Machine-learning estimates for possibly hypothetical materials (not first-principles results).

Within ML-DFT-r2SCAN, Sc₆O₁₀ [R3̄] is found to have a formation energy of -3.55 eV/atom.
Within ML-r2SCAN+rVV10, HfCuF₇ [P2₁] (at 300 K) is found to have an isotopically pure lattice thermal conductivity of 2.44 W/(m K).
Within ML-DFT-r2SCAN, the (010) surface of Cs2ZrSb2 [Ibam] is found to have an ionization potential of 2.47 eV.
The point defect Ce_Ba in ZnBaAsF [P4/nmm] (in the growth that favours it most) was studied in ML-r2SCAN with HSE06 band edges (remark: further charges may be stable), where its formation energy with Fermi level in mid gap equals 0.16 eV.